Surrogate-model predictions

Within estimated r²SCAN+rVV10, the rubidium chloride (100)/Ca₄As₂O(001) interface is found to have an ideal work of separation (W_sep) of 0.7 J m-2.

Within estimated r²SCAN+rVV10, the TbMg(111)/niobium ditelluride (20-1) interface is found to have an ideal work of separation (W_sep) of 1.9 J m-2.

the zirconium diboride (10-11)/YbIn(111) interface was studied in estimated r²SCAN+rVV10, where its ideal work of separation (W_sep) equals 2.6 J m-2.

Within estimated r²SCAN+rVV10, the CuPN₂(101)/tetragonal barium titanate (100) interface is found to have an ideal work of separation (W_sep) of 1.3 J m-2.

P3221 CaIr2P2(10-10) on I-42m Ag2BaGeS4(001) was studied in estimated r²SCAN+rVV10, where its ideal work of separation (W_sep) equals 1.1 J m-2.

Within estimated r²SCAN+rVV10, the iron monostannide (20-21)/aluminum phosphide (110) interface (remark: this method failed a lab check: work of separation) is found to have an ideal work of separation (W_sep) of 1.2 J m-2.

I4/mmm NbGa3(001) on I4/mcm W2B(001) was studied in estimated r²SCAN+rVV10, where its ideal work of separation (W_sep) equals 5.7 J m-2.

Within estimated r²SCAN+rVV10, the niobium(110)/vanadium pentoxide (001) interface (remark: this method failed a lab check: work of separation) is found to have an ideal work of separation (W_sep) of 4 J m-2.

Within estimated r²SCAN+rVV10, the erbium arsenide (100)/scandium phosphate (110) interface (remark: this method failed a lab check: work of separation) is found to have an ideal work of separation (W_sep) of 0.7 J m-2.

Within estimated r²SCAN+rVV10, the bismuth ferrite (11-20)/ilmenite-type calcium stannate (10-14) interface is found to have an ideal work of separation (W_sep) of 1.9 J m-2.

Within estimated r²SCAN+rVV10, the lanthanum ferrite (100)/aluminum arsenide (100) interface is found to have an ideal work of separation (W_sep) of 1.2 J m-2.

the trimolybdenum silicide (100)/LaRu₂(100) interface was studied in estimated r²SCAN+rVV10, where its ideal work of separation (W_sep) equals 4.4 J m-2.

Within estimated r²SCAN+rVV10, the lithium orthoniobate (110)/barium stannate (110) interface is found to have an ideal work of separation (W_sep) of 1 J m-2.

the yttrium sesquicarbide (100)/lead(100) interface was studied in estimated r²SCAN+rVV10, where its ideal work of separation (W_sep) equals 1.3 J m-2.

Within estimated r²SCAN+rVV10, rhodium(001) on top of Si-ended 312 MAX-structured titanium silicon carbide (0001) (remark: this method has passed no lab check, and failed one on pairs that react) is found to have a separation work of 6.1 J m-2.

Within estimated r²SCAN+rVV10, P63/mcm Ti5Si3(10-11) on Pnma Pt2Ge3(100) is found to have an ideal work of separation (W_sep) of 3.8 J m-2.

the terbium phosphate (100)/copper indium oxide (01-12) interface was studied in estimated r²SCAN+rVV10, where its ideal work of separation (W_sep) equals 1.3 J m-2.

the aluminum(110)/PdGa(110) interface was studied in estimated r²SCAN+rVV10, where its ideal work of separation (W_sep) equals 3.2 J m-2.

Within estimated r²SCAN+rVV10, niobium(110) on top of B-ended aluminium diboride-structured scandium diboride (11−21) (remark: this method has passed no lab check, and failed one on pairs that react) is found to have a separation work of 4.9 J m-2.

the PdHg(101)/lutetium orthovanadate (100) interface was studied in estimated r²SCAN+rVV10 (remark: this method failed a lab check: work of separation), where its ideal work of separation (W_sep) equals 0.5 J m-2.

the trichromium silicide (111)/boron phosphide (111)A interface was studied in estimated r²SCAN+rVV10 (remark: this method failed a lab check: work of separation), where its ideal work of separation (W_sep) equals 4.2 J m-2.

Fd-3m LaNi2(110) on I-42d CuInSe2(101) was studied in estimated r²SCAN+rVV10 (remark: this method failed a lab check: work of separation), where its ideal work of separation (W_sep) equals 2.3 J m-2.

Within estimated r²SCAN+rVV10, the titanium monoboride (001)/Pt₂Ge₃(001) interface is found to have an ideal work of separation (W_sep) of 3.3 J m-2.

P21/c Pt5Se4(001) on R-3m NaTmS2(10-14) was studied in estimated r²SCAN+rVV10 (remark: this method failed a lab check: work of separation), where its ideal work of separation (W_sep) equals 0.8 J m-2.

the PaAs(100)/LuMg(100) interface was studied in estimated r²SCAN+rVV10, where its ideal work of separation (W_sep) equals 2.2 J m-2.

Within estimated r²SCAN+rVV10, the bcc tungsten(110)/niobium monoxide (110) interface is found to have an ideal work of separation (W_sep) of 2.5 J m-2.

Within estimated r²SCAN+rVV10, the dihafnium sulfide (0001)/HfIr₃(100) interface is found to have an ideal work of separation (W_sep) of 6.7 J m-2.

the YbHg(100)/CaAgAs(10-10) interface was studied in estimated r²SCAN+rVV10 (remark: this method failed a lab check: work of separation), where its ideal work of separation (W_sep) equals 2.2 J m-2.

the silver(111)/cubic zirconia(110) interface was studied in estimated r²SCAN+rVV10 (remark: this method failed a lab check: work of separation), where its ideal work of separation (W_sep) equals 0.9 J m-2.

the FeAl₃Si₂(001)/terbium monotelluride (100) interface was studied in estimated r²SCAN+rVV10, where its ideal work of separation (W_sep) equals 1.5 J m-2.

Within estimated r²SCAN+rVV10, Pnma CsPbBr3(010) on Pnnm OsP2(101) is found to have an ideal work of separation (W_sep) of 0.7 J m-2.

the Li₂AgSb(100)/HgCdTe₂(001) [zincblende (100)] interface was studied in estimated r²SCAN+rVV10, where its ideal work of separation (W_sep) equals 1 J m-2.